Task: estimate the ML-r2SCAN+rVV10 with HSE06 band edges result for NiSi3P4 (102) covered by RbI (110).
Answer: barrier height for holes going from RbI to NiSi3P4 -1.87 eV

Task: estimate the ML-r2SCAN+rVV10 with HSE06 band edges result for P-4m2 InGaSb2(100) [zincblende (110)] on Pm-3m BaSnO3(110), fit 2.
Answer: barrier height for holes going from InGaSb2 to BaSnO3 3.09 eV

Q: What does ML-r2SCAN+rVV10 with HSE06 band edges give for R-3c AlF3(0001) on F-43m AgI(110)?
A: The barrier height for holes going from AlF3 to AgI is -6.32 eV.

Task: estimate the ML-r2SCAN+rVV10 with HSE06 band edges result for KAuO2 (001) covered by InSb (100).
Answer: barrier height for holes going from InSb to KAuO2 0.61 eV